Neural-network predictions for materials that may not exist.

At the ML-r2SCAN level, AgAsO3(100) surface (space group Cm, #8) (from the bulk band edges) shows an electron affinity χ of 5.46 eV.